Machine-learning estimates

Q: What does ML-RPBE give for a (001)-oriented ZrNiGe2 surface (P4/nmm)?
A: The RPBE-calculated hydrogen adsorption energy ΔE_H* is -0.20 eV.